# Estimates from a network trained on simulations for real and hypothetical materials

With ML-r²SCAN+rVV10 with HSE06 band edges, we obtain for a bismuth dopant on a tellurium site in ZnHg2Te3 in Cmc21 (remark: further charges may be stable) a transition level above valence band (0/-1) of 0.11 eV.

Calculations on a dilute Al solute in In in Fm-3m with ML-DFT-r2SCAN yield a heat of solution from its element of 0.51 eV.

Calculations on amorphous Al0.54Si0.27Hf0.19O0.692N0.692 with ML-r²SCAN+rVV10 (remark: a learned potential made the glass) yield a density of 4.66 g/cm³.

Calculations on the (111) facet of Ir3TcFe13 in Cmmm with ML-DFT-r2SCAN yield a work function of 4.30 eV.

Calculations on monolayer BiOCl on NbS2 with ML-r²SCAN+rVV10 with HSE06 band edges (remark: this method failed a lab check) yield an electron barrier of 1.57 eV.

Calculations on Co65Nb16P19 glass with ML-DFT-r2SCAN (remark: a learned potential made the glass) yield a density of 8.25 g/cm³.

With ML-DFT-HSE06, we obtain for the (1-13) facet of Rb3K5Cs2Se5O20 in P-1 (from the bulk band edges) an ionization energy of 6.92 eV.

With ML-DFT-r2SCAN, we obtain for CdNd2BaO5 in I4/mcm an electronic permittivity by r2SCAN of 4.54.

Calculations on the (100) facet of SnInRh4Mn2 in P4mm with ML-DFT-r2SCAN yield a surface energy of 1.66 J/m².

Calculations on Pb on Bi's site in Bi2Si2O7 in C2/m with ML-r²SCAN with HSE06 band edges (remark: further charges may be stable) yield a transition level above valence band (0/-1) of 1.00 eV.

With ML-DFT-r2SCAN, we obtain for the (210) surface of MgCN2 in Pna21 a surface energy of 0.74 J/m².

With ML-r²SCAN+U, we obtain for the (112) facet of GaMn2Na5F12 in P-1 an ionization energy of 5.07 eV.

Calculations on a magnesium dopant on a copper site in GaCu2BS4 in I-4 with ML-DFT-HSE06 (remark: further charges may be stable) yield a transition level above valence band (+1/0) of 2.72 eV.

With ML-DFT-r2SCAN, we obtain for AlCsO2 in R-3m a mean linear thermal expansion at 300 K of 13.2 ppm/K.

Calculations on WTi2Ge6 in C222 with ML-DFT-r2SCAN yield a predicted band gap of 0.00 eV.

With ML-DFT-r2SCAN, we obtain for a neutral scandium vacancy in Sc6ON2 in C2/m (Sc-rich conditions) a formation energy of 2.54 eV.

With ML-r²SCAN+rVV10 with HSE06 band edges, we obtain for platinum diarsenide (100) covered by xenon (111) a valence offset (film less substrate) of -2.89 eV.

With ML-DFT-HSE06, we obtain for TiCa2O4 in Pnma an electronic permittivity of 3.09.

Calculations on AlBa in Cmcm with ML-DFT-r2SCAN (remark: without LO-TO splitting) yield a highest zone-center phonon of 297 cm⁻¹.

With ML-r²SCAN+rVV10, we obtain for calcium chloride (010) on Zr2InN (0001) (remark: this method failed a lab check) a work of separation of 1.18 J/m².

Calculations on the (021) facet of BaC2O4 in P-1 with ML-r²SCAN+U+rVV10 yield an ionization energy of 6.36 eV.

Calculations on amorphous Al0.58La0.42O1.39N0.073 with ML-r²SCAN+rVV10 (remark: a learned potential made the glass) yield a Young's modulus of 99 GPa.

Calculations on Zr in Mo at 800 K with ML-DFT-r2SCAN yield a free energy of segregation to grain boundaries of -0.59 eV.

Calculations on interstitial oxygen in CuInO2 in R-3m with ML-DFT-HSE06 (remark: further charges may be stable) yield a transition level above valence band (0/-1) of 1.29 eV.

With ML-DFT-r2SCAN, we obtain for amorphous Ta46N54 (remark: a learned potential made the glass) a density of 12.09 g/cm³.

With ML-r²SCAN+rVV10 with HSE06 band edges, we obtain for Fm-3m Al(100) on Pnnm OsSb2(010) (remark: this method failed a lab check) an electron barrier of 0.00 eV.

Calculations on Al2SbN in I-42d with ML-r²SCAN, quasi-harmonic to first order yield a mean linear thermal expansion at 300 K by r2SCAN of 5.4 10⁻⁶/K.

Calculations on In4Bi3S10 in P-1 with ML-r²SCAN+rVV10 yield a predicted band gap of 1.19 eV.

Calculations on C8H2Cl5N in P21/m with ML-r²SCAN+rVV10 yield a predicted band gap of 3.03 eV.

Calculations on rhodium (001) on a TiSi-terminated pentatitanium trisilicide (10−11) substrate with ML-r²SCAN+rVV10 (remark: this method failed a lab check) yield a work of separation of 5.32 J/m².

With ML-r²SCAN+rVV10, we obtain for amorphous C69Si23H8 (mass density 2.290 g cm⁻³) (remark: a learned potential made the glass) a Young's modulus of 186 GPa.

With ML-DFT-r2SCAN, we obtain for Mg2CuSr in Cmcm a plasma frequency of 4.56 eV.